According to ML-r2SCAN+U, a neutral oxygen vacancy in Mg2CuTeO6 (C2/c, no. 15) (at the O-rich extreme) has a ΔEf of 2.86 eV.

According to ML-DFT (r2SCAN), PuPt (Cmcm) has an E_form of -1.08 eV atom⁻¹.

According to ML-DFT (r2SCAN), Mg9Ru2SO16 (I-4, no. 82) (evaluated at temperature T = 300 K) has a κ_lat without phonon-isotope scattering of 5.2 W/(m·K).

According to ML-r2SCAN+rVV10, non-crystalline Ta0.31Zr0.25Te0.23Hf0.21O2.16 (remark: a learned potential made the glass) has a formation energy of -2.89 eV atom⁻¹.

At the ML-r2SCAN+rVV10 level, Ca6HfSn3H8O18 (Pmmm, no. 47) shows a CBM effective mass of 0.50 m_0.

According to ML-r2SCAN+rVV10 with HSE06 band edges, an I4/mmm PbF4 (001)/Pbca PdSe2 (001) stack has a valence band discontinuity ΔEv (positive if higher in PbF4) of -3.53 eV.

According to ML-DFT (r2SCAN), La2BN3 (P21, no. 4) has an ion-clamped dielectric constant of 6.86.

According to ML-DFT (r2SCAN), CaInF5 (C2/c, no. 15) has an E_form of -3.38 eV atom⁻¹.

At the ML-r2SCAN+rVV10 level, non-crystalline Zn0.68Ga0.32O1.16 (remark: a learned potential made the glass) shows a mass per unit volume of 5.36 g/cm3.

According to ML-DFT (r2SCAN), the (10-11) surface of DyMgCd (P-62m) has a surface energy per unit area of 1.12 J/m2.

At the ML-r2SCAN+rVV10 level, ML MoTe2 supported on Fe (110) shows a work of separation without relaxation of 1.43 J/m2.

According to ML-r2SCAN+rVV10, a (31-3)-oriented surface of K2TaSe3 (C2/m, no. 12) has an ionization potential (IP) of 3.37 eV.